# Output of a DFT surrogate for possibly hypothetical materials (not first-principles results)

Calculations on Be₄V₈Zn₆O₁₇ [C2, No. 5] with ML-r2SCAN yield an electron effective mass of 0.68 electron masses.

With ML-GW (G₀W₀@r2SCAN), we obtain for CdCaB₄O₈ [P3̄1m, No. 162] an estimated band gap of 7.29 eV.

With ML-r2SCAN+U, we obtain for SrBa₂Fe(AsO₄)₃ [Imma, No. 74] an electron effective mass of 13.8 electron masses.

Calculations on bilayer NbS2I2 with ML-r2SCAN+rVV10 (remark: this method failed a lab check) yield a work of separation of 0.225 J/m².

Calculations on the (11-1) surface of Ba3CuRhO6 [C2/c] (from the bulk band edges) with ML-HSE06 yield an ionization energy of 3.39 eV.

Calculations on a film of TlAgTe(001) on SrS(100) with ML-r2SCAN+rVV10 (remark: this method failed a lab check) yield a work of separation of 0.56 J/m².

Calculations on Al_Ge in germanium(II) sulfide (GeS) [Pnma, No. 62] with ML-r2SCAN+rVV10 with HSE06 band edges (remark: further charges may be stable) yield a transition level above valence band (0/-1) of 1.00 eV.

With ML-r2SCAN, we obtain for the (106) surface of Fe2SiO4 [P2/m] an adsorption energy of CO by r2SCAN of -0.92 eV.

With ML-r2SCAN+rVV10, we obtain for BiAuSc₂O₆ [Ibca, No. 73] a formation energy of -2.32 eV per atom.

Calculations on the (001) surface of K₂La₂CrSe₄ [C2/m, No. 12] with ML-r2SCAN yield a surface energy of 0.29 J/m².

With ML-r2SCAN, we obtain for the (11̄0) surface of Ni₅(PO₄)₄ [P1̄, No. 2] a work function of 7.02 eV.

With ML-r2SCAN+rVV10, we obtain for amorphous C40P23Al19Si18 oxide (remark: a learned potential made the glass) a formation energy of -2.54 eV/atom.